Formula & Space group & Theory & Largest sphere-integrated spin magnetisation [μ_B] \\
\hline
MgMo2O6 & P21 & ML-r2SCAN+U & 0.5 \\
Gd1 Na1 Se2 & R-3m, #166 & ML-r2SCAN+rVV10 & 7.0 \\
Th14Sc2Cu3Pt21 & Cmce & ML-DFT-r2SCAN & 0.2 \\
Ba2 Cs3 Np1 S6 & C2/m, #12 & ML-r2SCAN+rVV10 & 2.4 \\
Os3 Pu5 & I4/mcm, #140 & ML-DFT-r2SCAN & 4.8 \\
N11 V3 Y10 & Cm, #8 & ML-DFT-r2SCAN & 1.1 \\
As1 Co1 Pt1 Sb1 & F-43m, #216 & ML-DFT-r2SCAN & 1.3 \\
Fr4Fe2S5 & P-1 & ML-r2SCAN+rVV10 & 3.4 \\
Cr1 Hf1 V1 & P4/nmm, #129 & ML-DFT-r2SCAN & 2.0 \\
Mn1 Na4 O6 Pb1 & C2, #5 & ML-r2SCAN+U & 2.7 \\
Fe1 Hf2 Mn2 O15 Se2 & P-3, #147 & ML-r2SCAN+U & 4.0 \\
Ce1 Co9 Ge1 Pt6 Tl1 & P4/mmm, #123 & ML-DFT-r2SCAN & 2.1 \\